Output of a DFT surrogate for materials that may not exist (not calculations).

ML-r2SCAN+rVV10 predicts that Zn2SiGeP4 [R-3] (temperature: 300) has an isotope-pure κph at room temperature, averaged over directions (BTE, r2SCAN) of 28 W/(m·K).
ML-r2SCAN predicts that LaAlGe2O7 [P21/c] has an isotope-pure κph at room temperature, averaged over directions (BTE, r2SCAN) of 5 W/(m·K).
ML-r2SCAN predicts that Gd₂Sn₂O₇ (gadolinium stannate) [#14] (T = 300 K) has an isotopically pure lattice thermal conductivity of 2.9 W/(m·K).
ML-r2SCAN+U predicts that Co₃OF₅ [#204] (T = 300 K) has an isotopically pure lattice thermal conductivity of 6 W/(m·K).
ML-r2SCAN predicts that lithium molybdenum selenide (Li₂Mo₃Se₄) [#1] (temperature: 300) has an isotope-pure κph at room temperature, averaged over directions (BTE, r2SCAN) of 3.2 W/(m·K).
ML-r2SCAN gives sodium tin phosphide (Na₅SnP₃) [#12] an isotope-pure κph at room temperature, averaged over directions (BTE, r2SCAN) of 0.9 W/(m·K).
ML-r2SCAN+U+rVV10 gives MoS2Cl3 [P21/c] (at 300 K) an isotopically pure lattice thermal conductivity of 1.8 W/(m·K).
ML-r2SCAN gives YAgSeS [#14] (T = 300 K) an isotopically pure lattice thermal conductivity of 1.0 W/(m·K).
ML-r2SCAN+rVV10 gives Al2SeS2 [C2/m] (at 300 K) an isotopically pure lattice thermal conductivity of 5 W/(m·K).
ML-r2SCAN gives mercury cadmium oxide (HgCd₂O₃) [#12] (temperature: 300) an isotope-pure κph at room temperature, averaged over directions (BTE, r2SCAN) of 6 W/(m·K).
ML-r2SCAN predicts that cesium gallium telluride (CsGaTe₂) [#12] (T = 300 K) has an isotopically pure lattice thermal conductivity of 0.5 W/(m·K).
ML-r2SCAN predicts that Zn₅BeGa₂Al₁₀O₂₄ [#5] has an isotope-pure κph at room temperature, averaged over directions (BTE, r2SCAN) of 20 W/(m·K).
ML-r2SCAN predicts that BaTiS3 [P21/c] (at 300 K) has an isotopically pure lattice thermal conductivity of 0.8 W/(m·K).
ML-r2SCAN+rVV10 gives ordered Cs₀.₂Rb₀.₈H [#71] an isotope-pure κph at room temperature, averaged over directions (BTE, r2SCAN) of 1.5 W/(m·K).
ML-r2SCAN gives Ga₅SiNO₈ [#160] (temperature: 300) an isotope-pure κph at room temperature, averaged over directions (BTE, r2SCAN) of 14 W/(m·K).
ML-r2SCAN+rVV10 predicts that ordered CsAg₂BiBr₁.₅Cl₄.₅ [#11] (T = 300 K) has an isotopically pure lattice thermal conductivity of 0.32 W/(m·K).
ML-r2SCAN+U predicts that BiMo(BO₃)₂ [#143] (T = 300 K) has an isotopically pure lattice thermal conductivity of 4 W/(m·K).
ML-r2SCAN+rVV10 predicts that Ag2MgSnSe4 [I-4] (temperature: 300) has an isotope-pure κph at room temperature, averaged over directions (BTE, r2SCAN) of 0.5 W/(m·K).
ML-r2SCAN predicts that PdGe₇O₁₆ [#1] has an isotope-pure κph at room temperature, averaged over directions (BTE, r2SCAN) of 13 W/(m·K).
ML-r2SCAN gives zirconium rhodium antimonide (ZrRhSb) [#216] (T = 300 K) an isotopically pure lattice thermal conductivity of 21 W/(m·K).
ML-r2SCAN gives SrGe₇N₁₀ [#174] (T = 300 K) an isotopically pure lattice thermal conductivity of 4 W/(m·K).
ML-r2SCAN+U gives yttrium manganese oxide (Y₃MnO₆) [#36] (T = 300 K) an isotopically pure lattice thermal conductivity of 4 W/(m·K).
ML-r2SCAN+U predicts that ordered Sn₀.₅Ge₀.₅SbPO₇ [#15] (T = 300 K) has an isotopically pure lattice thermal conductivity of 5 W/(m·K).
ML-r2SCAN gives strontium yttrium magnesium oxide (SrY₂MgO₅) [#71] (T = 300 K) an isotopically pure lattice thermal conductivity of 3.0 W/(m·K).
ML-r2SCAN+rVV10 gives barium holmium selenide (BaHo₂Se₄) [#62] (T = 300 K) an isotopically pure lattice thermal conductivity of 2.6 W/(m·K).
ML-r2SCAN gives promethium hafnium bismuth oxide (Pm₄Hf₃Bi₂O₁₅) [#14] (T = 300 K) an isotopically pure lattice thermal conductivity of 1.7 W/(m·K).
ML-r2SCAN+rVV10 predicts that BaGa₂GeSe₆ (BGGSe) [#1] (T = 300 K) has an isotopically pure lattice thermal conductivity of 0.7 W/(m·K).
ML-r2SCAN+rVV10 gives CdGa4As4S [Pmmm] (at 300 K) an isotopically pure lattice thermal conductivity of 13 W/(m·K).
ML-r2SCAN gives K₂TaPO₆ [#2] an isotope-pure κph at room temperature, averaged over directions (BTE, r2SCAN) of 1.0 W/(m·K).
ML-r2SCAN predicts that Ba2CaMoO6 [C2/m] (at 300 K) has an isotopically pure lattice thermal conductivity of 1.5 W/(m·K).
ML-r2SCAN+rVV10 predicts that Mg4Be4ZnCdTe10 [P-1] has an isotope-pure κph at room temperature, averaged over directions (BTE, r2SCAN) of 6 W/(m·K).
ML-r2SCAN+U gives CdMnIn4O8 [P-1] (at 300 K) an isotopically pure lattice thermal conductivity of 10 W/(m·K).